Estimated by a model fitted to DFT

Fm-3m Pb(100) on P-3m1 Ti2O(0001) | surrogate r2SCAN+rVV10 | work of separation 2.25 J/m²
CaWO4(112) covered by RuAl(110) | surrogate r2SCAN+rVV10 (remark: this method failed a lab check: a work of adhesion's change between two substrates) | work of separation 0.76 J/m²
Pnma Ru2Si(001) on Pa-3 CoS2(100) | surrogate r2SCAN+rVV10 | work of separation 2.58 J/m²
Td-WTe2(001)/rhombohedral Ni3Se2(10-11) stack | surrogate r2SCAN+rVV10 | work of separation 0.38 J/m²